ML-r2SCAN and r2SCAN+rVV10 gives CsAcSeS (space group R3m) a static k value of 10.9.